# Output of a DFT surrogate for known or invented materials (not calculations)

- interface of In0.0625Al0.8125Ga0.125N with MgZnO (Mg content 37.5%), pseudomorphic on ZnO(0001): ML-HSE06 + spin-orbit coupling (remark: this method failed a lab check) electron barrier from In0.0625Al0.8125Ga0.125N into Mg0.375Zn0.625O -0.61 eV
- In0.125Ga0.875As/ZnSe on GaAs(001): ML-HSE06 + spin-orbit coupling (remark: this method failed a lab check) electron barrier from In0.125Ga0.875As into ZnSe 0.26 eV
- interface of In0.375Ga0.625As0.125P0.875 with ZnSe, pseudomorphic on Zn0.25Cd0.75Se(001): ML-HSE06 + spin-orbit coupling (remark: this method failed a lab check) electron barrier from In0.375Ga0.625As0.125P0.875 into ZnSe 0.14 eV
- interface of InAsP (P content 87.5%) with InAlAs (In content 31.25%), pseudomorphic on InP(001): ML-HSE06 + spin-orbit coupling (remark: this method failed a lab check) electron barrier from InAs0.125P0.875 into In0.3125Al0.6875As 0.56 eV
- interface of InAlAs (In content 62.5%) with In0.1875Al0.5Ga0.3125P0.1875Sb0.8125, pseudomorphic on InAs(110): ML-HSE06 + spin-orbit coupling (remark: this method failed a lab check) electron barrier from In0.625Al0.375As into In0.1875Al0.5Ga0.3125P0.1875Sb0.8125 0.89 eV
- In0.25Ga0.75P/GaP on GaAs(001): ML-HSE06 + spin-orbit coupling (remark: this method failed a lab check) electron barrier from In0.25Ga0.75P into GaP -0.22 eV
- interface of AlGaP (Al content 68.75%) with AlAsP (P content 87.5%), pseudomorphic on GaAs(001): ML-HSE06 + spin-orbit coupling (remark: this method failed a lab check) electron barrier from Al0.6875Ga0.3125P into AlAs0.125P0.875 -0.11 eV
- interface of GaAs with AlPSb (Sb content 75%), pseudomorphic on AlP(001): ML-HSE06 + spin-orbit coupling (remark: this method failed a lab check) electron barrier from GaAs into AlP0.25Sb0.75 -0.54 eV
- interface of ZnMgSe (Zn content 68.75%) with In0.1875Ga0.8125As0.75P0.25, pseudomorphic on GaAs(110): ML-HSE06 + spin-orbit coupling (remark: this method failed a lab check) electron barrier from Zn0.6875Mg0.3125Se into In0.1875Ga0.8125As0.75P0.25 -0.19 eV
- interface of Al0.3125Ga0.6875As0.875P0.125 with In0.25Al0.4375Ga0.3125As0.875P0.125, pseudomorphic on GaAs(001): ML-HSE06 + spin-orbit coupling (remark: this method failed a lab check) electron barrier from Al0.3125Ga0.6875As0.875P0.125 into In0.25Al0.4375Ga0.3125As0.875P0.125 -0.07 eV
- interface of InGaAs (In content 75%) with HgCdSe (Hg content 18.75%), pseudomorphic on InP(001): ML-HSE06 + spin-orbit coupling (remark: this method failed a lab check) electron barrier from In0.75Ga0.25As into Hg0.1875Cd0.8125Se -0.09 eV
- interface of In0.3125Ga0.6875As0.75Sb0.25 with In0.6875Al0.3125As0.125P0.875, pseudomorphic on InP(110): ML-HSE06 + spin-orbit coupling (remark: this method failed a lab check) electron barrier from In0.3125Ga0.6875As0.75Sb0.25 into In0.6875Al0.3125As0.125P0.875 0.39 eV
- interface of SiGe (Ge content 21.875%) with SiSn (Sn content 9.375%), pseudomorphic on Si0.5Ge0.5(001): ML-HSE06 + spin-orbit coupling (remark: this method failed a lab check) electron barrier from Si0.78125Ge0.21875 into Si0.90625Sn0.09375 0.04 eV
- GaAs0.5Sb0.5/Hg0.1875Cd0.8125Se on GaSb(001): ML-HSE06 + spin-orbit coupling (remark: this method failed a lab check) electron barrier from GaAs0.5Sb0.5 into Hg0.1875Cd0.8125Se -0.38 eV
- In0.8125Ga0.1875As0.4375Sb0.5625/Hg0.3125Mg0.6875Se on GaSb(001): ML-HSE06 + spin-orbit coupling (remark: this method failed a lab check) electron barrier from In0.8125Ga0.1875As0.4375Sb0.5625 into Hg0.3125Mg0.6875Se 0.23 eV
- interface of InAsSb (Sb content 12.5%) with In0.375Al0.625As0.125Sb0.875, pseudomorphic on InAs(001): ML-HSE06 + spin-orbit coupling (remark: this method failed a lab check) electron barrier from InAs0.875Sb0.125 into In0.375Al0.625As0.125Sb0.875 1.34 eV
- interface of InGaAs (In content 81.25%) with In0.5Al0.5As0.5P0.5, pseudomorphic on InP(110): ML-HSE06 + spin-orbit coupling (remark: this method failed a lab check) electron barrier from In0.8125Ga0.1875As into In0.5Al0.5As0.5P0.5 0.70 eV
- Zn0.125Cd0.875Se/MgSe0.25Te0.75 on Zn0.25Cd0.75Se(001): ML-HSE06 + spin-orbit coupling (remark: this method failed a lab check) electron barrier from Zn0.125Cd0.875Se into MgSe0.25Te0.75 1.46 eV
- interface of In0.625Al0.1875Ga0.1875Sb with AlAsSb (Sb content 50%), pseudomorphic on GaSb(001): ML-HSE06 + spin-orbit coupling (remark: this method failed a lab check) electron barrier from In0.625Al0.1875Ga0.1875Sb into AlAs0.5Sb0.5 0.06 eV
- interface of InAlSb (In content 50%) with HgCdSe (Hg content 31.25%), pseudomorphic on InAs0.5625Sb0.4375(001): ML-HSE06 + spin-orbit coupling (remark: this method failed a lab check) electron barrier from In0.5Al0.5Sb into Hg0.3125Cd0.6875Se -1.26 eV
- interface of CdSe with AlSb, pseudomorphic on GaSb(001): ML-HSE06 + spin-orbit coupling (remark: this method failed a lab check) electron barrier from CdSe into AlSb 1.29 eV
- interface of In0.0625Ga0.9375As0.125Sb0.875 with AlSb, pseudomorphic on In0.25Ga0.75Sb(001): ML-HSE06 + spin-orbit coupling (remark: this method failed a lab check) electron barrier from In0.0625Ga0.9375As0.125Sb0.875 into AlSb 0.78 eV
- interface of InGaAs (In content 31.25%) with In0.25Al0.6875Ga0.0625P, pseudomorphic on GaAs(001): ML-HSE06 + spin-orbit coupling (remark: this method failed a lab check) electron barrier from In0.3125Ga0.6875As into In0.25Al0.6875Ga0.0625P 0.25 eV
- interface of GaAs with In0.3125Al0.6875As0.1875Sb0.8125, pseudomorphic on InAs(110): ML-HSE06 + spin-orbit coupling (remark: this method failed a lab check) electron barrier from GaAs into In0.3125Al0.6875As0.1875Sb0.8125 1.28 eV
- InP/AlSb on InP(001): ML-HSE06 + spin-orbit coupling (remark: this method failed a lab check) electron barrier from InP into AlSb 0.58 eV
- interface of GaAs0.6875P0.1875Sb0.125 with ZnSSe (Se content 62.5%), pseudomorphic on GaAs(001): ML-HSE06 + spin-orbit coupling (remark: this method failed a lab check) electron barrier from GaAs0.6875P0.1875Sb0.125 into ZnS0.375Se0.625 0.06 eV
- Al0.75Ga0.25As/Hg0.125Mg0.875S0.9375Te0.0625 on GaAs(001): ML-HSE06 + spin-orbit coupling (remark: this method failed a lab check) electron barrier from Al0.75Ga0.25As into Hg0.125Mg0.875S0.9375Te0.0625 -0.41 eV
- In0.4375Al0.5625As0.375P0.625/In0.5Al0.3125Ga0.1875As on GaAs(001): ML-HSE06 + spin-orbit coupling (remark: this method failed a lab check) electron barrier from In0.4375Al0.5625As0.375P0.625 into In0.5Al0.3125Ga0.1875As -0.26 eV
- interface of GaAsSb (Sb content 37.5%) with AlGaSb (Al content 68.75%), pseudomorphic on ZnTe(110): ML-HSE06 + spin-orbit coupling (remark: this method failed a lab check) electron barrier from GaAs0.625Sb0.375 into Al0.6875Ga0.3125Sb 1.04 eV
- interface of Hg0.125Cd0.3125Mg0.5625S0.75Te0.25 with In0.4375Al0.375Ga0.1875As, pseudomorphic on InAs0.9375Sb0.0625(001): ML-HSE06 + spin-orbit coupling (remark: this method failed a lab check) electron barrier from Hg0.125Cd0.3125Mg0.5625S0.75Te0.25 into In0.4375Al0.375Ga0.1875As -0.21 eV
- interface of InGaAs (In content 25%) with GaAsP (P content 37.5%), pseudomorphic on GaAs(001): ML-HSE06 + spin-orbit coupling (remark: this method failed a lab check) electron barrier from In0.25Ga0.75As into GaAs0.625P0.375 0.45 eV
- Al0.0625Ga0.9375P0.1875Sb0.8125/In0.125Al0.875As0.125Sb0.875 on In0.25Al0.75Sb(001): ML-HSE06 + spin-orbit coupling (remark: this method failed a lab check) electron barrier from Al0.0625Ga0.9375P0.1875Sb0.8125 into In0.125Al0.875As0.125Sb0.875 0.70 eV